Estimates from a network trained on simulations for possibly hypothetical materials (not simulated directly).

When the interface of HgxZn1−xSe (x = 0.5) with InxAl1−xP (x = 0.5625), strained to In0.25Ga0.75As (001) is calculated with ML-HSE06 with spin–orbit coupling (remark: this method failed a lab check), the ΔE_v (first layer relative to the second layer) is 0.21 eV.

We ran ML-RPBE on the (110) surface of Sr2CaSnO (P4/mmm, no. 123) and found that its DFT (RPBE) adsorption energy for N* is 0.48 eV.